Estimated by a model fitted to DFT

diamond, complex of one Cl atom in place of a host C atom and one B atom in place of a host C atom at nearest-neighbour separation; surrogate HSE06; neutral binding energy 5.85 eV
cubic InP in F-43m, As_In-H_i complex; ML-predicted HSE06; binding energy evaluated at mid-gap 1.01 eV
m-HfO2, single Cr interstitial and substitutional S on the O site on neighbouring sites; ML-HSE06; binding energy (positive if they attract) (between neutral defects) 0.62 eV
HfZrO4 in Pc, single Zn atom replacing Hf adjacent to interstitial H, an ordered alloy; surrogate HSE06; binding energy when E_F lies at the conduction band's bottom 0 eV
InGaZnO4 in P2/m, Ca atom occupying a Zn site beside substitutional As on the O sublattice, an ordered alloy; estimated HSE06; binding energy at E_F = mid-gap 0.13 eV
4H-SiC, Na interstitial beside a Hf atom occupying a Si site; estimated HSE06; binding energy (positive if they attract) (Hf_Si(0) + Na_i(+1) → Hf_Si–Na_i(+1)) 0.26 eV
wurtzite AlN in P63mc, first-neighbour pair formed by Te occupying one N site and Ca on the Al sublattice; ML-estimated HSE06; complex binding energy for total charge 0 0.77 eV
cubic Y2O3 in Ia-3, B at an Y site paired with an extra, interstitial Be atom; ML-predicted HSE06; Fermi-level-dependent binding energy at mid-gap 1.25 eV
θ-Al2O3 in C2/m, single Si atom replacing O as a nearest neighbour of Ti substituting for Al; ML-estimated HSE06; binding energy of the pair in charge state 0 1.24 eV
zincite (ZnO), substitutional F on the O site with Be on the Zn sublattice as its nearest neighbour; surrogate HSE06; complex binding energy with E_F at mid-gap 0.21 eV
silicon, C on Si's site next to interstitial Co; ML-estimated HSE06; binding energy (positive if they attract) (Fermi level at the conduction band's bottom) 0.08 eV
hexagonal GaN, C on N's site next to La on Ga's site; surrogate HSE06; energy lowering upon pairing, C_N(0) + La_Ga(+1) → C_N–La_Ga(+1) 0.8 eV
periclase (MgO), single H interstitial immediately neighbouring Mn substituting for Mg; ML-HSE06; complex binding energy with E_F at the valence band's top -1.05 eV
zinc-blende ZnSe, complex of a Ba atom occupying a Zn site and substitutional W on the Zn sublattice; ML-HSE06; reaction energy gain for Ba_Zn(0) + W_Zn(+1) → Ba_Zn–W_Zn(+1) 0.14 eV
β-Ga2O3, Mn_Ga substitution next to interstitial oxygen; surrogate HSE06; energy lowering upon pairing, Mn_Ga(-1) + O_i(-2) → Mn_Ga–O_i(-3) -0.49 eV
diamond-cubic Ge, Si_Ge-Ti_Ge complex; surrogate HSE06; complex binding energy, Si_Ge(0) + Ti_Ge(0) → Si_Ge–Ti_Ge(0) -0.01 eV
α-quartz SiO2, one As atom in place of a host Si atom immediately neighbouring a single C interstitial; ML-estimated HSE06; fixed-charge binding energy for As_Si(-1) + C_i(0) → As_Si–C_i(-1) 2.03 eV
hexagonal La2O3, C_La-N_O pair; ML-estimated HSE06; E_B (neutral) 3.61 eV
cubic In2O3, Li at an interstitial site adjacent to one Li atom in an interstitial position; surrogate HSE06; pair binding energy at total charge +2 -0.2 eV
BN in F-43m, Mn occupying one B site as a nearest neighbour of Fe at an interstitial site; ML-HSE06; binding energy (Fermi level at the valence band's top) -1.31 eV